Estimates for ideal, clean interfaces

P42/mnm CrO2(110)/Fm-3m SrS(100) junction | ML-predicted r²SCAN+rVV10 (remark: this method failed a lab check: work of separation) | ideal work of separation 1.03 J/m^2